crystal & space group & method & modulus of rigidity (G) [GPa] \\
\hline
NiSbSi$_4$TeZr$_2$ & No. 65 & ML-r2SCAN meta-GGA & 67 \\
LaW4O12 & Im-3m & ML-r²SCAN+U & 130 \\
Ag$_2$SrY & No. 123 & ML-r2SCAN meta-GGA & 20 \\
Mg3YRh4 & P4/mmm & ML-r2SCAN meta-GGA & 57 \\